# Machine-learning estimates for real and hypothetical materials (not calculations)

| Crystal | Space group | Functional | Remark | Predicted band gap [eV] |
|---|---|---|---|---|
| orthorhombic Lu2GeBr8 | Pnma, No. 62 | ML-HSE06 | - | 4.19 |
| monoclinic Y(SiO3)F | P21/m, No. 11 | ML-HSE06 | - | 6.96 |
| monoclinic sodium plumbate (Na2PbO3) | C2/c, No. 15 | ML-HSE06 | - | 2.33 |
| tetragonal Mn3PtSi4 | P-4n2, No. 118 | ML-HSE06 | - | 0.00 |
| trigonal Ba2PdPtO6 | P3, No. 143 | ML-HSE06 | - | 2.78 |
| trigonal Y5In5Te7Se5 | P-3m1, No. 164 | ML-HSE06 | - | 0.60 |
| triclinic Cu3Ge4O10(OH)2 | P-1, No. 2 | ML-HSE06 | - | 4.05 |
| scheelite-type NaSmMo2O8 | I-4, No. 82 | ML-HSE06 | 4f levels left out | 4.74 |